ML-HSE06 + SOC gives GaAs/Al0.125Ga0.875As on In0.375Ga0.625As(001) (remark: this method failed a lab check) a VBO (GaAs relative to Al$_{0.125}$Ga$_{0.875}$As) of 0.07 eV.
ML-HSE06 + SOC predicts that the interface of AlGaAs (Al content 93.75%) with AlGaAs (Al content 31.25%), strained to Al$_{0.1875}$Ga$_{0.8125}$As (001) (remark: this method failed a lab check) has a VBO (Al$_{0.9375}$Ga$_{0.0625}$As relative to Al$_{0.3125}$Ga$_{0.6875}$As) of -0.37 eV.
ML-HSE06 + SOC predicts that the interface of In$_{0.375}$Ga$_{0.625}$As$_{0.8125}$Sb$_{0.1875}$ with InP, strained to InP (110) (remark: this method failed a lab check) has a VBO (In$_{0.375}$Ga$_{0.625}$As$_{0.8125}$Sb$_{0.1875}$ relative to InP) of 0.67 eV.
ML-HSE06 + SOC predicts that Si0.4375Ge0.5Sn0.0625/Si0.46875Ge0.46875Sn0.0625 on Si0.25Ge0.75(110) (remark: this method failed a lab check) has a VBO (Si$_{0.4375}$Ge$_{0.5}$Sn$_{0.0625}$ relative to Si$_{0.46875}$Ge$_{0.46875}$Sn$_{0.0625}$) of 0.04 eV.
ML-HSE06 + SOC predicts that the interface of In$_{0.125}$Al$_{0.8125}$Ga$_{0.0625}$Sb with InP, strained to GaSb (001) (remark: this method failed a lab check) has a VBO (In$_{0.125}$Al$_{0.8125}$Ga$_{0.0625}$Sb relative to InP) of 0.57 eV.
ML-HSE06 + SOC predicts that the interface of AlP with AlAsSb (Sb content 31.25%), strained to GaSb (110) (remark: this method failed a lab check) has a VBO (AlP relative to AlAs$_{0.6875}$Sb$_{0.3125}$) of -0.44 eV.
ML-HSE06 + SOC gives AlSb/Al0.3125Ga0.6875As0.875P0.125 on InP(110) (remark: this method failed a lab check) a VBO (AlSb relative to Al$_{0.3125}$Ga$_{0.6875}$As$_{0.875}$P$_{0.125}$) of 0.55 eV.
ML-HSE06 + SOC predicts that the interface of In$_{0.1875}$Ga$_{0.8125}$As$_{0.5625}$P$_{0.4375}$ with InGaP (In content 43.75%), strained to GaAs (001) (remark: this method failed a lab check) has a VBO (In$_{0.1875}$Ga$_{0.8125}$As$_{0.5625}$P$_{0.4375}$ relative to In$_{0.4375}$Ga$_{0.5625}$P) of 0.30 eV.